Neural-network predictions for real and hypothetical materials

With ML-r2SCAN+rVV10, we obtain for Fm-3m SrF2(110) on Fm-3m Co2MnGe(110) (remark: this method failed a lab check) a work of separation W_sep of 0.68 J/m².

With ML-r2SCAN+rVV10, we obtain for orthorhombic AlInN2(100) [wurtzite (11-20)] on cubic Ge(100), coincidence cell 2 (remark: this method failed a lab check) a work of separation W_sep of 1.93 J/m².

With ML-r2SCAN+rVV10, we obtain for P63/mmc Ta4AlC3(0001) on Fm-3m ScAs(100) (remark: this method failed a lab check) a work of separation W_sep of 2.81 J/m².

With ML-r2SCAN+rVV10, we obtain for cubic SrZrO3(100) on monoclinic AlGa3N4(010) [wurtzite (11-20)] (remark: this method failed a lab check) a work of separation W_sep of 2.49 J/m².

With ML-r2SCAN+rVV10, we obtain for cubic Co2MnGa(110) on cubic SiGe(110) (remark: this method failed a lab check) a work of separation W_sep of 3.38 J/m².

Calculations on orthorhombic BaTiO3(010) on rock-salt InTe(111) with ML-r2SCAN+rVV10 (remark: this method failed a lab check) yield a work of separation W_sep of 0.71 J/m².

Calculations on I4/mcm Zr2Si(001) on Pm-3m CsHgF3(100) with ML-r2SCAN+rVV10 (remark: this method failed a lab check) yield a work of separation W_sep of 5.01 J/m².

With ML-r2SCAN+rVV10, we obtain for cubic YIr2(110) on cubic LiI(110) (remark: this method failed a lab check) a work of separation W_sep of 1.16 J/m².

Calculations on I4/mmm In(101) on P4/nmm BiOBr(001) with ML-r2SCAN+rVV10 (remark: this method failed a lab check) yield a work of separation W_sep of 0.29 J/m².

With ML-r2SCAN+rVV10, we obtain for rhombohedral Ni3S2(10-11) on tetragonal BPO4(100) (remark: this method failed a lab check) a work of separation W_sep of 0.21 J/m².

With ML-r2SCAN+rVV10, we obtain for orthorhombic MgSiN2(010) on half-Heusler VFeSb(110) (remark: this method failed a lab check) a work of separation W_sep of 2.06 J/m².

Calculations on P-6m2 WC(10-10) on Pm-3m Ca3SnO(110) with ML-r2SCAN+rVV10 (remark: this method failed a lab check) yield a work of separation W_sep of 1.63 J/m².